formula & symmetry & system & method & result \\
\hline
Y-Au compound YAu$_{12}$ & I$\bar{4}$m2, No. 119 & (1 0 0) surface & an ML model of the study of adsorption in HSE06 (starting from r2SCAN's structures) & E$_{ads}$ of CO (HSE06) -0.69 eV \\
Mn$_2$FeAlC (manganese iron aluminum carbide) & P4/mmm, No. 123 & (1 0 0) surface & ML-RPBE & RPBE ΔE$_{ads}$(*H) -0.28 eV \\
NaAlSe$_2$ (sodium aluminum selenide) & I4/mcm, No. 140 & (1 0 2) surface & ML-DFT-r2SCAN & r²SCAN ΔE$_{ads}$(H) 1.56 eV \\
La-Co-Pt compound La$_2$CoPt & Amm2, No. 38 & (0 1 1) surface & ML-RPBE & DFT-RPBE CH$_3$ adsorption energy 0.46 eV \\
GaNiSi (gallium nickel silicide) & Pmc2$_1$, No. 26 & (2 1 1) surface & an ML model of the study of adsorption in HSE06 (starting from r2SCAN's structures) & S adsorption energy (HSE06) -1.13 eV \\
Rh-Ga-Sn compound Rh$_5$Ga$_4$Sn & P4/mmm, No. 123 & (1 1 0) surface & ML-RPBE & DFT-RPBE OH adsorption energy 0.34 eV \\
K$_4$Li$_4$Pa$_2$PoS$_{10}$ & P$\bar{1}$, No. 2 & (1 $\bar{1}$ 0) surface & ML-RPBE & RPBE ΔE$_{ads}$(*O) 0.75 eV \\
V$_4$AuGeN$_2$ & P$\bar{6}$m2, No. 187 & (11$\bar{2}$0) surface & an ML model of the study of adsorption in HSE06+D4 (starting from r2SCAN's structures) & HSE06-D4 adsorption energy of CO -1.99 eV \\